# Predictions of a model fitted to DFT for known or invented materials

- LaAl0.75Lu0.25O3/NaSbO3 heterostructure, pseudomorphic on CaTiO3(001): an ML model of a dielectric-dependent hybrid with spin–orbit coupling (remark: this method failed a lab check) barrier height for electrons going from the first layer to the second layer -3.25 eV